Output of a DFT surrogate (not calculations):

ML-r2SCAN with HSE06 band edges predicts that F replacing O in hexagonal BaGeSi3O9 in P-6c2, No. 188 (in the growth limit that most favours this defect) (remark: further charges may be stable) has a defect formation energy at the valence band maximum (q = 0) of 3.0 eV. ML-r2SCAN with HSE06 band edges gives F on O's site in Bi6HfO8(PO4)2 in C2 (in the growth that favours it most) (remark: further charges may be stable) a defect formation energy at the valence band maximum (q = 0) of 1.6 eV. ML-r2SCAN with HSE06 band edges gives Co replacing Mg in cubic ordered Mg0.75Zn0.25O in P-43m, No. 215 (in the growth limit that most favours this defect) (remark: further charges may be stable) a defect formation energy at the valence band maximum (q = 0) of 0.2 eV. ML-r2SCAN with HSE06 band edges gives Ag on W's site in La2W2O9 in P-1 (in the growth that favours it most) (remark: further charges may be stable) a defect formation energy at the valence band maximum (q = 0) of 4.7 eV. ML-r2SCAN with HSE06 band edges predicts that As vacancy in Mn2Sn2As3P in C2 (in the growth that favours it most) (remark: further charges may be stable) has a defect formation energy at the valence band maximum (q = 0) of 1.5 eV. ML-r2SCAN with HSE06 band edges predicts that Sc replacing Zr in triclinic ordered Hf0.75Zr0.25O2 in P-1, No. 2 (in the growth limit that most favours this defect) (remark: further charges may be stable) has a defect formation energy at the valence band maximum (q = 0) of 1.7 eV. ML-r2SCAN+rVV10 with HSE06 band edges predicts that S vacancy in BiS in Pbcn (in the growth that favours it most) (remark: further charges may be stable) has a defect formation energy at the valence band maximum (q = 0) of 1.0 eV. ML-r2SCAN with HSE06 band edges gives the H interstitial in monoclinic BaIn2B4O10 in P2_1/c, No. 14 (in the growth limit that most favours this defect) (remark: further charges may be stable) a defect formation energy at the valence band maximum (q = 0) of 2.6 eV. ML-r2SCAN+rVV10 with HSE06 band edges predicts that P on Ge's site in Ga2GeTe in I-42d (in the growth that favours it most) (remark: further charges may be stable) has a defect formation energy at the valence band maximum (q = 0) of 1.4 eV. ML-r2SCAN+rVV10 with HSE06 band edges predicts that I on Se's site in Ba2Te2Se6 in P21/c (in the growth that favours it most) (remark: further charges may be stable) has a defect formation energy at the valence band maximum (q = 0) of 1.5 eV. ML-r2SCAN with HSE06 band edges gives Y replacing La in orthorhombic SrLaInO4 in Pca2_1, No. 29 (in the growth limit that most favours this defect) (remark: further charges may be stable) a defect formation energy at the valence band maximum (q = 0) of 0.4 eV. ML-r2SCAN with HSE06 band edges gives F replacing Se in monoclinic Ag2SiSe3 in P2_1/c, No. 14 (in the growth limit that most favours this defect) (remark: further charges may be stable) a defect formation energy at the valence band maximum (q = 0) of 1.7 eV.